# ML estimates (not calculations)

Crystal & Space group & Functional & Remark & Result \\
\hline
rhombohedral Sb$_2$SeC$_2$ & R3m & ML-HSE06 + SOC & - & hole effective mass m$_p$* 0.4 m_0 \\
cubic carbon (100)/cubic lithium chloride (100) & - & ML-r2SCAN+rVV10 & this method failed a lab check & work of separation per unit area 0.4 J/m2 \\
monoclinic Cs$_6$Rb$_9$Cd$_2$Sn$_3$P$_{13}$ & P2$_1$ & ML-r2SCAN+rVV10 & - & mean κ$_{lat}$ at room temperature with no phonon–isotope scattering (r2SCAN phonon BTE) 0.3 W/m-K \\
a-Se-Ge-Te (20 at.% Ge and 19 at.% Te, balance Se) & - & ML-r2SCAN meta-GGA & a learned potential made the glass & static k value 11 \\